According to ML-DFT (r2SCAN), Rb6Ac3La6GaSe18 in P1 has an estimated band gap of 2.24 eV.

According to ML-DFT (r2SCAN), Pd₁₆BeBi₇ in P1̄, No. 2 has an estimated band gap of 0.00 eV.

At the ML-DFT (r2SCAN) level, YRh4Ga3 in R-3m shows an estimated band gap of 0.00 eV.

At the ML-DFT (r2SCAN) level, MnGaCo5Ag4Pt in P3m1 shows an estimated band gap of 0.00 eV.